# Machine-learning estimates for known or invented materials (not calculations)

When amorphous Cu58Si39Ti3 oxide is calculated with ML-r2SCAN+rVV10 (remark: a learned potential made the glass), the mass density is 3.8 g/cc.

We ran ML-r2SCAN+rVV10 on a-Ti0.55Al0.25Ta0.2O1.202N0.515 (remark: a learned potential made the glass) and found that its mass density is 5.1 g/cc.

We ran ML-r2SCAN+rVV10 on amorphous Hf72Te23Nb5 oxide (remark: a learned potential made the glass) and found that its mass density is 8.0 g/cc.

We ran ML-r2SCAN on amorphous Co88Ga4B8 alloy (remark: a learned potential made the glass) and found that its mass density is 8.7 g/cc.

When a-(P2O5)0.342(SiO2)0.658 is calculated with ML-r2SCAN+rVV10 (remark: a learned potential made the glass), the mass density is 2.4 g/cc.

When amorphous Zr86Y14 alloy is calculated with ML-r2SCAN (remark: a learned potential made the glass), the mass density is 6.2 g/cc.

When a-Ga42Ge15Sb25P18 is calculated with ML-r2SCAN+rVV10 (remark: a learned potential made the glass), the mass density is 5.3 g/cc.

When a-In18Te38Se44 is calculated with ML-r2SCAN+rVV10 (remark: a learned potential made the glass), the mass density is 5.5 g/cc.